Estimated by a model fitted to DFT

According to ML-predicted r2SCAN+rVV10, rhombohedral ZnSnF<sub>6</sub>(01-12) with a trigonal GeO<sub>2</sub>(10-10) overlayer has a work of separation per unit area of 1.81 J m⁻². According to ML-predicted r2SCAN+rVV10, cubic PbTe(111) with an orthorhombic YCuS<sub>2</sub>(100) overlayer has a work of separation per unit area of 0.37 J m⁻². At the ML-predicted r2SCAN+rVV10 level, Im-3m Nb(100) on R32 Ni3Se2(01-12) shows a work of separation per unit area of 3.72 J m⁻². According to ML-predicted r2SCAN+rVV10, delafossite CuCrO<sub>2</sub>(11-20) with a bcc Ra(110) overlayer (remark: this method failed a lab check: work of separation) has a work of separation per unit area of 1.85 J m⁻². According to ML-predicted r2SCAN+rVV10, hexagonal Mo<sub>2</sub>GaC(10-10) with an orthorhombic BaPd(010) overlayer has a work of separation per unit area of 1.18 J m⁻². At the ML-predicted r2SCAN+rVV10 level, Be(0001) on an Al<sub>2</sub>SiO<sub>5</sub>(001) substrate (remark: this method failed a lab check: a work of adhesion's change between two substrates) shows an interface separation energy of 0.88 J m⁻². According to ML-predicted r2SCAN+rVV10, Pm-3m Sc3InN(110) on P6/mmm LaCu2(10-10) has a work of separation per unit area of 2.47 J m⁻². At the ML-predicted r2SCAN+rVV10 level, hexagonal Ru(10-11) with a rock-salt ThP(100) overlayer shows a work of separation per unit area of 3.46 J m⁻².